Throughout this document, values are a machine-learned model's estimates of what the named functional would produce, not calculations or measurements. Some random noise has been added.

ML-estimated HSE06 predicts the pairwise binding energy for Hf on the Zn sublattice and a single vanadium interstitial side by side in crystalline InGaZnO4, with Ga and Zn ordered in rows (remark: all defects neutral) to be -0.8 eV.
If ML-estimated HSE06 is used for a vacancy decorated with two S and one Sn on adjacent substitutional sites in Ge (Fd-3m), the resulting total neutral-cluster binding energy is 4.79 eV.
Question: For the Au(111)/C49-type TiSi2(001) interface with O impurities at 6.7e14 cm⁻² (remark: not checked against measurements), what is the relaxed separation energy per unit area in ML-estimated r2SCAN? Answer: 0.46 J/m².
Note on an interstitial Ag atom trapped by the dopant-decorated vacancy Se3V in silicon: interstitial binding energy (relative to the existing neutral cluster and a distant neutral interstitial, positive if bound) with ML-estimated HSE06 is about 2.7 eV.
The relaxed film-substrate work of separation that ML-estimated r2SCAN+rVV10 assigns to Au(001) deposited over 2.4 atoms/nm² of Zr on CuAl2-type Ni2B(112) (remark: this method has passed no lab check, and failed one on pairs that react) is 3.26 J/m².
The ML-estimated r2SCAN functional places the interface segregation energy (lowest-energy interface site minus semiconductor bulk site) for substitutional Te on the Si site at the junction of Ca and SiGe(110) (remark: an idealized interface) at -2.6 eV.
For a substitutional Bi atom at the boundary between Si(001) and a film of Tl (remark: an idealized interface), ML-estimated r2SCAN gives the segregation energy per dopant atom as -1.8 eV.
Q: What is the ML-estimated r2SCAN relaxed adhesion energy (work per area to split the interface, minimized over which surface keeps the impurity) for Nb(110) in contact with ζ-Fe2N-type V2C(111) across an interface containing C impurities at 4.5e14 cm⁻² (remark: not checked against measurements)? A: 4.2 J/m².
Next is a single Ni interstitial paired with the C-on-Zn substitution at nearest-neighbour distance in zinc-blende ZnS, where ML-estimated HSE06 puts the neutral-pair binding energy (positive when the pair is more stable than its separate neutral parts) at 3.3 eV.
The vacancy-dopant cluster binding energy (amount by which the neutral cluster lies below all its isolated neutral parts) obtained with ML-estimated HSE06 for the vacancy-centred C3AlV cluster in Ge is 0.7 eV.
At the ML-estimated HSE06 level, the binding energy (drop in energy from two distant neutral defects to one neutral pair) for the first-neighbour pair formed by the O-on-P substitution and one C atom in place of a host P atom in zinc-blende GaP is 2.0 eV.
The ML-estimated HSE06 number for the pair dissociation energy (energy needed to split the neutral pair into isolated neutral defects) of an interstitial Li atom directly beside the Zn_i defect in MgO (Fm-3m) is 1.56 eV.
The ML-estimated r2SCAN result for the relaxed separation work (lower of the values for leaving the impurity on the film or on the substrate) of Pd(001) on rock salt-type TiN(001) with a sheet density of 9.8e14 H atoms per cm² trapped beneath the film (remark: not checked against measurements) is about 1.4 J/m².
The ML-estimated r2SCAN result for the segregation energy of the Zr interstitial at the buried interface of amorphous Zr0.9Al0.1O1.95-covered Si(001) (remark: an idealized interface; a learned potential made the glass) is -0.98 eV.
Our ML-estimated r2SCAN estimate of the segregation energy (final minus initial energy as the dopant leaves the semiconductor interior for the best interface site) for the O_i defect at the Ir2Si/SiGe(001) interface (remark: an idealized interface) is about -1.0 eV.
